Estimated by a model fitted to DFT

1. Pm-3m FeRh(100) on I-42d MgGeAs2(110): estimated r2SCAN+rVV10 (remark: this method failed a lab check: work of separation) work of separation per unit area 2.48 J/m²
2. P63/mmc Zr(0001) on Pm-3m NdCd(110): estimated r2SCAN+rVV10 work of separation per unit area 2.55 J/m²